A fitted model's guesses for known or invented materials:

| Formula | Space group | Case | Method | Remark | Result |
|---|---|---|---|---|---|
| Ti impurity in Ir at T = 900 K | - | - | ML-r2SCAN | - | free energy change per solute atom on segregation from the bulk to grain boundaries -0.19 eV |
| CuAcO3 | P-42_1m, tetragonal | - | ML-r2SCAN+U | - | modulus of rigidity (G) 59 GPa |
| LaBaGeN3 | Cmce, orthorhombic | - | ML-r2SCAN | - | predicted Eg 2.02 eV |
| Si-Hf-O-N glass (cation ratio Si:Hf = 79:21, N/(N+O) = 0.24) | - | - | ML-r2SCAN | a learned potential made the glass | zero-frequency dielectric constant 7.05 |
| RuO2(110)/single-layer phosphorene | - | - | ML-r2SCAN+rVV10 with HSE06 band edges | this method failed a lab check | φBn 0.35 eV |
| Ti2MnSi6 | Cmcm, orthorhombic | (0 1 1) facet | ML-r2SCAN | - | vacuum work function 4.61 eV |
| RaSiO3 | P4mm, tetragonal | migration of the Ra interstitial, ion charge: 2, path: the easiest | ML-r2SCAN on a learned potential's paths | - | migration energy ΔEm 0.63 eV |
| HVC4 | C2/c, monoclinic | - | ML-r2SCAN+U | - | modulus of rigidity (G) 52 GPa |
| Hg2MgS3 | Imm2, orthorhombic | Gd substituting for Hg, at the chemical potential limit most favorable to the defect | ML-r2SCAN+rVV10 with HSE06 band edges | further charges may be stable | formation energy with the Fermi level at midgap 0.49 eV |
| monolayer arsenene on Ag(110) | - | - | ML-r2SCAN+rVV10 | - | unrelaxed interfacial cleavage energy 0.84 J m⁻² |
| Pt4Mn | I4/m, tetragonal | - | ML-r2SCAN | - | E_f -0.35 eV per atom |
| FeZnGdO4 | R-3, rhombohedral | - | ML-r2SCAN+U | without LO-TO splitting | highest phonon wavenumber at q = 0 (without LO–TO splitting) 686 cm-1 |